Task: estimate the ML-r²SCAN+rVV10 result for Sr3Al2P4 (Pnma).
Answer: energy offset between the first and second valence bands 0.004 eV

Q: What does ML-DFT (r2SCAN) give for Be<sub>2</sub>Ag<sub>8</sub>RhF<sub>15</sub> (P-1, triclinic)?
A: The energy offset between the first and second valence bands is 0.013 eV.

Task: estimate the ML-DFT (r2SCAN) result for SrTi3Nb4O17 (Cmcm).
Answer: energy offset between the first and second valence bands 0.001 eV

Task: estimate the ML-r²SCAN+rVV10 result for ordered Al<sub>0.25</sub>Ga<sub>0.75</sub>CdSbTe (Pmn2<sub>1</sub>, orthorhombic).
Answer: energy offset between the first and second valence bands 0.003 eV

Q: What does ML-r²SCAN+rVV10 give for SrPbO<sub>2</sub> (P2, monoclinic)?
A: The energy offset between the first and second valence bands is 0.246 eV.

Q: What does ML-r²SCAN+rVV10 give for Tl2Mg3Te4 (C2/c)?
A: The energy offset between the first and second valence bands is 0.133 eV.

Task: estimate the ML-DFT (r2SCAN) result for K3Ca2VSe2O10 (Pnma).
Answer: energy offset between the first and second valence bands 0.000 eV

Q: What does ML-DFT (r2SCAN) give for CaNbS<sub>2</sub>N (P2<sub>1</sub>/c, monoclinic)?
A: The energy offset between the first and second valence bands is 0.024 eV.

Q: What does ML-r²SCAN+rVV10 give for Si<sub>9</sub>H<sub>10</sub>NO<sub>9</sub>Sm (P-1, triclinic)?
A: The energy offset between the first and second valence bands is 0.143 eV.

Q: What does ML-r²SCAN+rVV10 give for N<sub>14</sub>H<sub>22</sub>O<sub>8</sub>P<sub>2</sub>S<sub>2</sub> (P-1, triclinic)?
A: The energy offset between the first and second valence bands is 0.136 eV.

Task: estimate the ML-r²SCAN+rVV10 result for C<sub>10</sub>H<sub>12</sub>MnO<sub>4</sub>Sb (P-1, triclinic).
Answer: energy offset between the first and second valence bands 0.008 eV

Q: What does ML-r²SCAN+rVV10 give for C32H26Ti2O2S4 (P-1)?
A: The energy offset between the first and second valence bands is 0.206 eV.

Task: estimate the ML-DFT (r2SCAN) result for SrSnS12 (Fm-3m).
Answer: energy offset between the first and second valence bands 0.001 eV

Task: estimate the ML-DFT (r2SCAN) result for SrGaCrO<sub>4</sub> (P2<sub>1</sub>/m, monoclinic).
Answer: energy offset between the first and second valence bands 0.079 eV

Q: What does ML-r²SCAN+rVV10 give for H20C14SeO4 (P-1)?
A: The energy offset between the first and second valence bands is 0.113 eV.

Q: What does ML-r²SCAN+rVV10 give for ZnIn<sub>2</sub>Te<sub>2</sub>Se<sub>2</sub> (C2, monoclinic)?
A: The energy offset between the first and second valence bands is 0.105 eV.

Task: estimate the ML-DFT (r2SCAN) result for Pb<sub>2</sub>(AsO<sub>4</sub>)I (P2<sub>1</sub>/c, monoclinic).
Answer: energy offset between the first and second valence bands 0.004 eV

Task: estimate the ML-r²SCAN+rVV10 result for ordered CdGeAs<sub>1.5</sub>P<sub>0.5</sub> (C2, monoclinic).
Answer: energy offset between the first and second valence bands 0.144 eV

Task: estimate the ML-r²SCAN+rVV10 result for CsAsI<sub>6</sub> (P-1, triclinic).
Answer: energy offset between the first and second valence bands 0.055 eV

Q: What does ML-r²SCAN+rVV10 give for ordered Cd<sub>0.5</sub>Zn<sub>0.5</sub>Cl<sub>2</sub> (C2/m, monoclinic)?
A: The energy offset between the first and second valence bands is 0.016 eV.

Task: estimate the ML-r²SCAN+rVV10 result for Rb<sub>8</sub>Ba<sub>2</sub>Al<sub>2</sub>Ir<sub>2</sub>O<sub>17</sub> (C2/c, monoclinic).
Answer: energy offset between the first and second valence bands 0.001 eV

Task: estimate the ML-r²SCAN+rVV10 result for Ge<sub>8</sub>H<sub>10</sub>N<sub>2</sub>O<sub>7</sub>Se (P-1, triclinic).
Answer: energy offset between the first and second valence bands 0.050 eV

Q: What does ML-DFT (r2SCAN) give for Li4GeO5 (I4)?
A: The energy offset between the first and second valence bands is 0.018 eV.

Task: estimate the ML-DFT (r2SCAN) result for Li3LaS3 (R-3).
Answer: energy offset between the first and second valence bands 0.009 eV